Surrogate-model predictions

A beryllium atom occupying a hafnium lattice site complexed with an aluminum atom occupying a hafnium lattice site (Be_Hf–Al_Hf) in m-hafnium(IV) oxide was studied in estimated HSE06, where its binding energy (positive if they attract) (Al_Hf(0) + Be_Hf(0) → Al_Hf–Be_Hf(0)) equals 1.5 eV.
Within ML-predicted HSE06, a tellurium atom occupying an arsenic lattice site complexed with an aluminum atom occupying a gallium lattice site (Te_As–Al_Ga) in cubic gallium monoarsenide is found to have a binding energy (positive if they attract) (Al_Ga(0) + Te_As(+1) → Al_Ga–Te_As(+1)) of -0.01 eV.
Substitutional zinc complexed with substitutional silver (Zn_Si–Ag_Si) in diamond cubic elemental silicon was studied in estimated HSE06 (remark: shallow levels aren't counted), where its transition level below conduction band (0/-1) equals 0.72 eV.
C on La's site next to a vacancy of O in hexagonal La2O3 (space group P-3m1) was studied in ML-HSE06, where its binding energy (positive if they attract) (between neutral defects) equals 1.9 eV.
A native nitrogen interstitial complexed with a lithium atom occupying a gallium lattice site (N_i–Li_Ga) in wurtzite gallium mononitride was studied in estimated HSE06, where its binding energy (positive if they attract) (between neutral defects) equals 4.07 eV.
Within ML-predicted HSE06, a phosphorus atom occupying a zirconium lattice site complexed with a phosphorus atom occupying a hafnium lattice site (P_Zr–P_Hf) in monoclinic ordered Hf0.5Zr0.5O2 (space group #7) (alloy with ordered site occupancy) (remark: shallow levels aren't counted) is found to have a transition level above valence band (-2/-4) of 5.1 eV.
Li on Al's site next to Sb on La's site in rhombohedral LaAlO3 (space group R-3c) was studied in ML-HSE06 (remark: shallow levels aren't counted), where its transition level above valence band (0/-2) equals 3.45 eV.
A rhenium atom occupying a hafnium lattice site complexed with a boron atom occupying a silicon lattice site (Re_Hf–B_Si) in hafnon (hafnium(IV) silicate) was studied in ML-estimated HSE06 (remark: shallow levels aren't counted), where its transition level below conduction band (-2/-3) equals 0.77 eV.
A scandium atom occupying an aluminum lattice site complexed with a carbon atom occupying an aluminum lattice site (Sc_Al–C_Al) in corundum (aluminum(III) oxide) was studied in surrogate HSE06 (remark: shallow levels aren't counted), where its transition level above valence band (-3/-4) equals 6.72 eV.
A fluorine atom occupying a carbon lattice site complexed with a calcium atom occupying a carbon lattice site (F_C–Ca_C) in zinc-blende carborundum was studied in ML-predicted HSE06, where its binding energy (positive if they attract) (Ca_C(-1) + F_C(+1) → Ca_C–F_C(0)) equals 2.71 eV.
A selenium atom occupying a nitrogen lattice site complexed with an oxygen-on-silicon antisite (Se_N–O_Si) in sinoite (disilicon dinitride oxide) was studied in estimated HSE06 (remark: shallow levels aren't counted), where its transition level above valence band (-2/-3) equals 5.2 eV.
Within ML-predicted HSE06, Ca on Sn's site next to Si on Sn's site in rutile SnO2 (space group P42/mnm) is found to have a binding energy (positive if they attract) (Ca_Sn(+1) + Si_Sn(+1) → Ca_Sn–Si_Sn(+2)) of 0.96 eV.
The tungsten vacancy complexed with a silicon atom occupying a sulfur lattice site (V_W–Si_S) in 2H-tungsten(IV) sulfide (space group #194) was studied in ML-HSE06, where its binding energy (positive if they attract) (Si_S(0) + v_W(0) → Si_S–v_W(0)) equals 2.52 eV.
Within ML-predicted HSE06, a titanium atom occupying a molybdenum lattice site complexed with a lanthanum atom occupying a molybdenum lattice site (Ti_Mo–La_Mo) in molybdenite (moly disulfide) (space group #194) is found to have a binding energy (positive if they attract) (Fermi level at mid-gap) of 0.16 eV.
A tantalum atom occupying an indium lattice site complexed with a phosphorus atom occupying a zinc lattice site (Ta_In–P_Zn) in monoclinic indium gallium zinc oxide (InGaZnO4) (space group #10) (alloy with ordered site occupancy) was studied in surrogate HSE06, where its binding energy (positive if they attract) (P_Zn(+1) + Ta_In(+2) → P_Zn–Ta_In(+3)) equals -0.33 eV.
Within ML-estimated HSE06, W migration by the interstitial mechanism in In2O3 (space group Ia-3) (bixbyite, charge +4) is found to have a migration barrier of 1.69 eV.
Within ML-estimated HSE06, a fluorine atom occupying a nitrogen lattice site complexed with a beryllium atom occupying a boron lattice site (F_N–Be_B) in hexagonal boron nitride is found to have a binding energy (positive if they attract) (between neutral defects) of 4.96 eV.
Within ML-HSE06, Be on Zr's site next to C on Si's site in ZrSiO4 (space group I41/amd) (remark: shallow levels aren't counted) is found to have a transition level above valence band (0/-1) of 1.3 eV.
Within ML-estimated HSE06, Fe on Si's site next to Sr on Si's site in α-quartz SiO2 (space group P3221) (remark: shallow levels aren't counted) is found to have a transition level above valence band (-1/-2) of 3.51 eV.
Sc on In's site next to Ta on In's site in zinc-blende InP (space group F-43m) was studied in ML-predicted HSE06, where its binding energy (positive if they attract) (Fermi level at the valence band's top) equals 0.01 eV.
The carbon interstitial complexed with a scandium atom occupying a zirconium lattice site (C_i–Sc_Zr) in monoclinic zirconium(IV) oxide (space group #14) was studied in ML-estimated HSE06 (remark: shallow levels aren't counted), where its transition level above valence band (-1/-2) equals 3.88 eV.
Within ML-HSE06, the beryllium interstitial complexed with a zinc atom occupying a gallium lattice site (Be_i–Zn_Ga) in monoclinic gallium sesquioxide is found to have a binding energy (positive if they attract) (Zn_Ga(0) + Be_i(+2) → Zn_Ga–Be_i(+2)) of 0.47 eV.
A zinc atom occupying an aluminum lattice site complexed with an indium atom occupying an aluminum lattice site (Zn_Al–In_Al) in wurtzite aluminium nitride was studied in ML-predicted HSE06, where its binding energy (positive if they attract) (between neutral defects) equals 0.03 eV.
Within surrogate HSE06, substitutional tellurium complexed with substitutional carbon (Te_Ge–C_Ge) in α-germanium is found to have a binding energy (positive if they attract) (C_Ge(0) + Te_Ge(+2) → C_Ge–Te_Ge(+2)) of -0.21 eV.
Within surrogate HSE06, a tantalum atom occupying a calcium lattice site complexed with a carbon atom occupying a fluorine lattice site (Ta_Ca–C_F) in fluorite calcium difluoride is found to have a binding energy (positive if they attract) (C_F(-2) + Ta_Ca(+1) → C_F–Ta_Ca(-1)) of 2.73 eV.
Within estimated r²SCAN, As_i diffusion in hexagonal tungsten(IV) selenide (WSe2) (space group #194) (bulk 2H, +1 charge state) is found to have a migration barrier of 0.99 eV.
Within estimated HSE06, the complex formed by a Br atom occupying an As lattice site and a Na interstitial in cubic boron arsenide (space group F4̄3m) is found to have a binding energy (positive if they attract) (between neutral defects) of 0.41 eV.
Cu on Ga's site next to Re on Ga's site in zinc-blende GaSb (space group F-43m) was studied in surrogate HSE06, where its binding energy (positive if they attract) (between neutral defects) equals 0.88 eV.